Approximate values: calculated results with some random noise added.

Turning to the As-doped a-Ti0.50(Si,Ge)0.50 contact on Si0.5Ge0.5 (wide sample 6, dopant on Ge site 6 in layer 1, coordination 1 Ti + 1 Ge + 2 Si), the approximate r2SCAN (VASP, relaxed) segregation energy E_seg from the bulk amounts to -1.3 eV.
Approximate HSE06+SOC segregation energy E_seg from the bulk for Si-site Al at the junction of amorphous Co0.50Si0.50 with Si (sample no. 1, layer 2, site no. 4, local environment: 2 Co, 3 Si): -1.6 eV.
Note on Si-site In at the junction of amorphous Ti0.50Si0.50 with Si (sample no. 7, layer 1, site no. 1, local environment: 3 Ti, 3 Si): segregation energy E_seg from the bulk with approximate HSE06+SOC is -1.38 eV.
Modelling Se substituting for Si in plane 2 (site 1, 4 Si neighbors) at the a-Ti0.50Si0.50/Si interface, sample 19 with approximate r2SCAN (Ansatz, unrelaxed), one finds that the segregation energy E_seg from the bulk is about -1.52 eV.
Our approximate r2SCAN (VASP, relaxed) estimate of the segregation energy E_seg from the bulk for the a-Ti0.50Si0.50/Si contact with Si-site Sn in the film (wide sample #4, site #22, neighbors 8 × Ti, 2 × Si) is about 0.51 eV.
The segregation energy E_seg from the bulk obtained with approximate r2SCAN (Ansatz, on VASP's structure) for the Ga dopant occupying Si site 1 in layer 1 of an amorphous Ti0.50(Si,Ge)0.50 contact to Si0.5Ge0.5 (2 Ge and 2 Si nearest neighbors, sample 13) is -0.40 eV.
In approximate r2SCAN (VASP, relaxed), the segregation energy E_seg from the bulk associated with the Sn dopant occupying Si site 1 in layer 3 of an amorphous Ti0.50(Si,Ge)0.50 contact to Si0.5Ge0.5 (2 Ge and 2 Si nearest neighbors, sample 15) is 0.15 eV.
Applied to a-Ti0.50(Si,Ge)0.50/Si0.5Ge0.5 (contact sample 13, dopant: Ga on Ge, plane 5, site 3, NN: 1 Ge, 3 Si), approximate r2SCAN (VASP, relaxed, k points: 6) gives the segregation energy E_seg from the bulk as about 0.0 eV.
The approximate r2SCAN (VASP, relaxed) segregation energy E_seg from the bulk for the Ga impurity occupying Si site 5 in layer 1 of an amorphous Ti0.50Si0.50 contact to Si (1 Ti and 4 Si neighbors, wide sample 6) is about -0.66 eV.
Applied to B substituting for Si in plane 3 (site 3, 4 Si neighbors) at the a-Ti0.50Si0.50/Si interface, sample 6, approximate HSE06+SOC gives the segregation energy E_seg from the bulk as about -0.80 eV.
For the segregation energy E_seg from the bulk for Si-site Sb at the junction of amorphous Ti0.62Si0.38 with Si (sample no. 2, layer 1, site no. 3, local environment: 4 Ti, 3 Si), the approximate HSE06+SOC value is -0.62 eV.
Approximate r2SCAN (Ansatz, unrelaxed) predicts the segregation energy E_seg from the bulk for the P dopant occupying Si site 1 in layer 4 of an amorphous Ti0.50(Si,Ge)0.50 contact to Si0.5Ge0.5 (1 Ge and 3 Si nearest neighbors, sample 4) to be about -0.16 eV.
For Si-site B at the junction of amorphous Ti0.50Si0.50 with Si (sample no. 4, layer 1, site no. 1, local environment: 1 Ti, 4 Si), the segregation energy E_seg from the bulk expected from approximate HSE06+SOC is -0.9 eV.
Density functional theory with approximate HSE06+SOC (Ansatz) puts the segregation energy E_seg from the bulk for the a-Ti0.33(Si,Ge)0.67/Si0.5Ge0.5 interface with B replacing Ge at site 1 of the amorphous film (1 Ti and 4 Ge neighbours, sample 2) at -0.08 eV.
In the approximate r2SCAN (VASP, unrelaxed) description of S for Si in plane 1 (site 6, with 4 Ti and 3 Si as neighbours) at a contact of amorphous Ti0.50Si0.50 on Si, wide sample 1, the segregation energy E_seg from the bulk is -0.7 eV.
Approximate HSE06+SOC predicts the segregation energy E_seg from the bulk for Ga substituting for Si in plane 5 (site 3, 4 Si neighbors) at the a-Ti0.50Si0.50/Si interface, sample 8 to be -0.73 eV.
